Estimates from a network trained on simulations for materials that may not exist (not first-principles results):

ML-DFT (r2SCAN) run on Al3PtCo2Zr3 [P-62m] finished: abs. cross section per particle volume (small sphere in water, 700–1350 nm) = 3.7 μm²/μm³
ML-DFT (r2SCAN) run on SrCa2Ni9Ge6 [P-1] finished: abs. cross section per particle volume (small sphere in water, 700–1350 nm) = 6.1 μm²/μm³
ML-DFT (r2SCAN) run on Al3Ta2Ti [P4/mmm] finished: abs. cross section per particle volume (small sphere in water, 700–1350 nm) = 5.2 μm²/μm³
ML-DFT (r2SCAN) run on Ba2Al3Ga9Sb3Rh4 [Pmmm] finished: abs. cross section per particle volume (small sphere in water, 700–1350 nm) = 4.1 μm²/μm³
ML-DFT (r2SCAN) run on Lu2MoN2 [Pnma] finished: abs. cross section per particle volume (small sphere in water, 700–1350 nm) = 6.6 μm²/μm³
ML-DFT (r2SCAN) run on Sr4Al27Zn6Ga9Si2 [P-1] finished: abs. cross section per particle volume (small sphere in water, 700–1350 nm) = 2.1 μm²/μm³
ML-r2SCAN+rVV10 run on PdLaSb2 [P4/nmm] finished: abs. cross section per particle volume (small sphere in water, 700–1350 nm) = 7.1 μm²/μm³
ML-r2SCAN+rVV10 run on Y6Si3TeSe2 [C2/m] finished: abs. cross section per particle volume (small sphere in water, 700–1350 nm) = 6.5 μm²/μm³